# Estimates from a network trained on simulations

Calculations on Ra<sub>3</sub>LaYSe<sub>6</sub> [No. 167] with ML-r2SCAN and r2SCAN+rVV10 yield a static dielectric constant of 14.0.
With ML-r2SCAN and r2SCAN+rVV10, we obtain for Tl<sub>4</sub>CdSb<sub>2</sub>Cl<sub>12</sub> [No. 166] a static dielectric constant of 21.9.